{"formula": "Bi3Sn2Ir6Te", "sg": "C2/m, monoclinic", "xc": "ML-r2SCAN+rVV10", "λ × ρ0 [×10⁻¹⁶ Ω m²]": 19.3}
{"formula": "InRhZr", "sg": "P-62m, hexagonal", "xc": "ML-r2SCAN meta-GGA", "λ × ρ0 [×10⁻¹⁶ Ω m²]": 22.8}